Neural-network predictions for known or invented materials:

crystal  symmetry  case  theory  result
Na2Mg5(AsO4)4  P-1  -  ML-r²SCAN  Debye temperature 522 K
Sr2CaIn9Ga9Cu2  Pmma  -  ML-r²SCAN  interband ε2 (2 eV) 27.4
trigonal W2AuKO8  P-3m1, #164  -  ML-r²SCAN  mean longitudinal polar phonon 43.2 meV
AgPdRuF6  P-1  (011) surface  ML-r²SCAN  tensile surface stress averaged over directions 0.17 N/m
tetragonal SrB2C2  I4/mcm, #140  at 300 kelvin  ML-r²SCAN  lattice thermal diffusivity 17.9 mm²/s
rhombohedral BiBeZnMgNaSe5  R3m, #160  -  ML-HSE  predicted least direct gap 1.89 eV
hexagonal SnCuLa3S7  P63, #173  -  ML-r²SCAN  largest longitudinal e 1.42 C/m²
tetragonal NbTi2O6  P42/mnm, #136  -  ML-r²SCAN  cohesive energy 6.83 eV/atom
cubic Cr3CoAs4O16  P23, #195  -  ML-r²SCAN+U  predicted least direct gap slope with log volume -1.50 eV
tetragonal Ga7InSr2  P-4m2, #115  -  ML-r²SCAN  resistivity times mean free path along worst axis 79 ×10⁻¹⁶ Ω m²
trigonal Cu2Co2Ga2HfSe  P3m1, #156  -  ML-r²SCAN+rVV10  reflectance (650 nm) 50.3 %